Estimates, from a fitted model

ML-estimated index of refraction
Dy0.06V0.94Br is 2.4
NdSb0.4Te1.6 is 3.9
FeInP2 is 4.1
O2H8CoF6 is 1.4
Zr0.37Y0.63O1.893 is 2.0
Ba3HfO9Ru2 is 2.3
Ba4TaGaO8 (Cmmm) is 2.0
Cu6PtO8 is 2.7
ZnSb2WS7 is 3.2
antimony(III) hydride (Ama2) is 2.1
Ni2(Se2O5)(SeO3) is 1.9
Pr2MgSnO6 is 2.0
Pb0.552Cd0.273Ba0.0437Sr0.1312F2 is 1.7
Y4NaW2N7 is 2.8
Na3Li3Tl2F12 is 1.5
NaDyNiWSe6 is 3.2
ZrAg2Br6 (P-62m) is 2.1
K2Li2SO5 is 1.5
SmCP2H2S6 is 2.2